Properties predicted by machine learning:

## Hg2Ga in #225
ML-r2SCAN results
Im ε_inter at ħω = 2 eV: 21.5

## Pt4NiLa2Sb3 in #115
ML-r2SCAN results
Im ε_inter at ħω = 2 eV: 15.7

## Zn2Ru3Ge in #65
ML-r2SCAN results
Im ε_inter at ħω = 2 eV: 7.3

## Au5Pt3Pd2Zn6Al7 in #2
ML-r2SCAN results
Im ε_inter at ħω = 2 eV: 15.2

## Sn2Sc2N in #194
ML-r2SCAN results
Im ε_inter at ħω = 2 eV: 17.7

## ZnHfSr4 in #123
ML-r2SCAN results
Im ε_inter at ħω = 2 eV: 9.5

## PaSr6Si10C in #129
ML-r2SCAN results
Im ε_inter at ħω = 2 eV: 13.6

## Mg2SiSn2Pt3Rh in #82
ML-r2SCAN results
Im ε_inter at ħω = 2 eV: 13.3

## Co4Ga16U3Zr in #191
ML-r2SCAN results
Im ε_inter at ħω = 2 eV: 27.0

## CaSc2Ni3 in P4/mmm
ML-r2SCAN results
Im ε_inter at ħω = 2 eV: 8.0

## Pt6IrZr4N2 in #38
ML-r2SCAN results
Im ε_inter at ħω = 2 eV: 21.6

## Cd3VHf4 in #123
ML-r2SCAN results
Im ε_inter at ħω = 2 eV: 20.7

## La3AuIrNiZr3 in #174
ML-r2SCAN results
Im ε_inter at ħω = 2 eV: 21.1

## RuNb2Hf2 in #139
ML-r2SCAN results
Im ε_inter at ħω = 2 eV: 22.9

## La4RuZn3 in Pm
ML-r2SCAN results
Im ε_inter at ħω = 2 eV: 20.8

## Y2GeAs2 in #156
ML-r2SCAN results
Im ε_inter at ħω = 2 eV: 11.5

## Rh9Ti2Sb in #123
ML-r2SCAN results
Im ε_inter at ħω = 2 eV: 41.0

## Ga2AlMg4Sr2Ge3 in #10
ML-r2SCAN results
Im ε_inter at ħω = 2 eV: 18.6

## In3Ru4W in #2
ML-r2SCAN results
Im ε_inter at ħω = 2 eV: 27.8

## ordered Ta1.5Nb0.5Ga in #123
ML-r2SCAN results
Im ε_inter at ħω = 2 eV: 25.7

## InZn2Y4 in #166
ML-r2SCAN results
Im ε_inter at ħω = 2 eV: 15.7

## Rh9Pt8FeIn6La3 in #12
ML-r2SCAN results
Im ε_inter at ħω = 2 eV: 23.1

## La4AsNb2S in #74
ML-r2SCAN+rVV10 results
Im ε_inter at ħω = 2 eV: 16.6

## AlAgCa2 in #123
ML-r2SCAN results
Im ε_inter at ħω = 2 eV: 8.6

## Au4CuU2 in #139
ML-r2SCAN results
Im ε_inter at ħω = 2 eV: 20.1

## SnAu3Ba in #129
ML-r2SCAN results
Im ε_inter at ħω = 2 eV: 15.3

## Hf2Fe7Ni2Pt in F-43m
ML-r2SCAN results
Im ε_inter at ħω = 2 eV: 26.0

## MnPdAgCa in I-4m2
ML-r2SCAN results
Im ε_inter at ħω = 2 eV: 9.5

## Y3Ni4Ga4 in Immm
ML-r2SCAN results
Im ε_inter at ħω = 2 eV: 15.5

## Au9Ba3Ge2 in #71
ML-r2SCAN results
Im ε_inter at ħω = 2 eV: 14.9

## Ga3MgCa2 in #63
ML-r2SCAN results
Im ε_inter at ħω = 2 eV: 23.0

## ZnAgRuSc in #216
ML-r2SCAN results
Im ε_inter at ħω = 2 eV: 16.2